Approximate values from a learned model for possibly hypothetical materials (not calculations)

Within ML-r2SCAN+rVV10, ScAgTe3Pt4Se9 [P-1] is found to have a predicted band gap Eg of 0.0 eV.